At the ML-DFT-r2SCAN level, V2AlTi3 (#65) shows an imaginary dielectric function ε_2 (interband only) at 2 eV of 23.0.
At the ML-DFT-r2SCAN level, Hf6AlW2Au6 (#5) shows an imaginary dielectric function ε_2 (interband only) at 2 eV of 20.5.
According to ML-DFT-r2SCAN, Sc4Rh2Ta5 (#10) has an imaginary dielectric function ε_2 (interband only) at 2 eV of 20.9.
At the ML-DFT-r2SCAN level, Li11RhGa4 (P-43m) shows an imaginary dielectric function ε_2 (interband only) at 2 eV of 5.06.
At the ML-DFT-r2SCAN level, PtAu5 (#65) shows an imaginary dielectric function ε_2 (interband only) at 2 eV of 13.2.
At the ML-DFT-r2SCAN level, Ag4Zn3Co2 (#2) shows an imaginary dielectric function ε_2 (interband only) at 2 eV of 16.7.
At the ML-DFT-r2SCAN level, CaLaAu2Ag2 (P63mc) shows an imaginary dielectric function ε_2 (interband only) at 2 eV of 11.3.
At the ML-DFT-r2SCAN level, Ca4MnCuAs4 (#8) shows an imaginary dielectric function ε_2 (interband only) at 2 eV of 4.96.